# Learned estimates of DFT results (not first-principles results)

compound & symmetry & system & functional & remark & ionization energy [eV] \\
\hline
Y4Sb2S9 & C2/c & (110) surface, from the bulk band edges & ML-HSE06 hybrid DFT & - & 5.98 \\
BeK2GeS4(110) surface & I-4 & from the bulk band edges & ML-HSE06 hybrid DFT & - & 5.53 \\
ZnBa2F6(103) surface & I4/mmm & from the bulk band edges & ML-r2SCAN+U & - & 7.45 \\
NaHF2 & Pnnm & (101) surface, from the bulk band edges & ML-r2SCAN meta-GGA & - & 8.91 \\
Sc2Zr3N6(11-20) surface & R-3c & from the bulk band edges & ML-HSE06 hybrid DFT & - & 3.86 \\
Rh10Ba3GeSe20(11-2) surface & C2/m & from the bulk band edges & ML-r2SCAN meta-GGA & - & 4.94 \\
AlGe3N5(210) surface & Pna21 & from the bulk band edges & ML-r2SCAN meta-GGA & - & 6.36 \\
Co2Mn3CrP6O24(121) surface & P1 & from the bulk band edges & ML-HSE06 hybrid DFT & - & 7.98 \\
La2P4O13(11-1) surface & C2/c & from the bulk band edges & ML-r2SCAN meta-GGA & - & 7.79 \\
K3BP2 & P4/mbm & (311) surface, from the bulk band edges & ML-HSE06 hybrid DFT & - & 3.12 \\
C20H24P2O14Rb2 & P-1 & (-111) surface, from the bulk band edges & ML-HSE06 hybrid DFT & - & 6.62 \\
C13H7N3Se(010) surface & P21 & from the bulk band edges & ML-r2SCAN meta-GGA & - & 5.16 \\
SnZnSrSe4(120) surface & Pnnm & from the bulk band edges & ML-HSE06 hybrid DFT & - & 6.22 \\
ScY2N3(10-10) surface & P-3m1 & from the bulk band edges & ML-r2SCAN meta-GGA & - & 3.50 \\
CaCO3(001) surface & P4122 & from the bulk band edges & ML-r2SCAN meta-GGA & - & 6.59 \\
Sc2O3(001) surface & Pbcn & from the bulk band edges & ML-HSE06 hybrid DFT & - & 7.41 \\
Al2CuLiS4(110) surface & I-4 & from the bulk band edges & ML-r2SCAN+rVV10 & - & 5.80 \\
CaBTaO5 & C2/c & (110) surface, from the bulk band edges & ML-HSE06 hybrid DFT & - & 7.90 \\
HgRh2SiSe4(120) surface & Pmn21 & from the bulk band edges & ML-HSE06 hybrid DFT & - & 5.51 \\
La6Y4AlN11 & P2/c & (010) surface, from the bulk band edges & ML-HSE06 hybrid DFT & - & 2.92 \\
NbDyO4(101) surface & I41/amd & from the bulk band edges & ML-HSE06 hybrid DFT & 4f levels left out & 6.84 \\
Cd3CsTe2HS7(100) surface & Pm & from the bulk band edges & ML-r2SCAN+rVV10 & - & 5.45 \\
SnThCsP3(001) surface & Cmcm & from the bulk band edges & ML-r2SCAN+rVV10 & - & 3.35 \\
Al2CaO4(10-3) surface & P21/m & from the bulk band edges & ML-r2SCAN meta-GGA & - & 5.81 \\